# Neural-network predictions (not first-principles results)

crystal, symmetry, system, functional, lattice thermal diffusivity [mm²/s]
La₄NO₃Cl₃, "P6₃mc, hexagonal", at 300 kelvin, ML-r2SCAN, 1.12